These notes report only estimates from a machine-learned model of what the named methods would give, not calculations or measurements. Some random noise has been added.

What does surrogate HSE06 give for the pairwise binding energy of an extra Ag atom between lattice sites and an interstitial Zn atom in adjacent positions in the monoclinic ZrO2 lattice (remark: all defects neutral)? 0.3 eV.
According to surrogate HSE06, the binding energy (separated minus paired, all defects neutral) for interstitial Na and Br occupying one Ge site on neighbouring sites in germanium equals 1.16 eV.
With exchange and correlation described by surrogate HSE06, the defect-pair binding energy for one Ba atom in place of a host Si atom as a nearest neighbour of a single B atom replacing Si in silicon (remark: all defects neutral) is 1.0 eV.
In the surrogate HSE06 description of the 1NN complex of vanadium on the La sublattice with Co at an interstitial site in LaAlO3, the binding energy (energy released when two neutral defects form a neutral pair) is about 3.12 eV.
At the surrogate HSE06 level, the incremental interstitial binding energy for a single Zn4V defect in Ge after capturing a single Cu interstitial (remark: all defects neutral) is 1.73 eV.
With the surrogate HSE06 functional, the pair binding energy (energy of the isolated neutral defects minus that of the neutral pair) for an extra Zr atom between lattice sites in the first coordination shell of one Zr atom in place of a host Ge atom in germanium works out to 1.9 eV.
Note that the surrogate r2SCAN segregation energy for interstitial Hf at the buried interface of ScGe-covered SiGe(001) (remark: an idealized interface) is about -1.7 eV.
With the surrogate HSE06 functional, the binding energy (energy released when two neutral defects form a neutral pair) for interstitial C adjacent to one Bi atom in place of a host Y atom in Y2O3 works out to 3.27 eV.
Applied to one Re atom in place of a host Si atom in the first coordination shell of an empty Si lattice site in SiGe (F-43m) (remark: all defects neutral), surrogate HSE06 gives the defect-pair binding energy as 1.01 eV.
For the nearest-neighbour pair of the Ru_In substitutional defect and one B atom in an interstitial position in bixbyite In2O3, the binding energy (cost of moving the two defects far apart, all species neutral) at the surrogate HSE06 level of theory is 0.6 eV.
The predicted neutral complex binding energy for a vacancy on the Se sublattice and one As atom in place of a host Zn atom in adjacent positions in the ZnSe (F-43m) lattice, using surrogate HSE06, is about 3.0 eV.
